In place of calculations or measurements, all entries below give a machine-learned model's estimate of what the named method would yield. Some random noise has been added.

Here the segregation energy per dopant atom for an interstitial Cr atom at the plane of contact between amorphous Ti0.8B0.2O1.63N0.18 and SiGe(001) (remark: an idealized interface; a learned potential made the glass) is given by estimated r2SCAN as about -0.33 eV.
Estimated r2SCAN segregation energy for ScSi on Si(111) with the Ge_Si substitutional defect at the interface (remark: an idealized interface): -0.24 eV.
In estimated r2SCAN, the interfacial segregation energy (energy at the preferred interface site, taking the semiconductor interior as zero) associated with a single Ta interstitial at the plane of contact between BaGe (relaxed from COD 2311050) and Si(111) (remark: an idealized interface) is -0.8 eV.
Our estimated r2SCAN estimate of the segregation energy per atom (most stable interface position minus a position inside the semiconductor) for amorphous Si0.6Ca0.4O1.16N0.29 on SiGe(001) with In occupying one Si site at the interface (remark: an idealized interface; a learned potential made the glass) is 0.39 eV.
Within the estimated r2SCAN approximation, the segregation energy for N substituting for Si placed at the amorphous Hf0.7Al0.3O1.59N0.18-on-SiGe(001) interface (remark: an idealized interface; a learned potential made the glass) takes the value -1.4 eV.
